ML-r2SCAN+rVV10 predicts that Rh(001)/Pt$_2$Si(100) (remark: this method failed a lab check) has a work of separation of 4.11 J/m².
ML-HSE06 gives Mn$_3$(SeO$_3$)$_4$ in P1, triclinic an electronic permittivity of 3.75.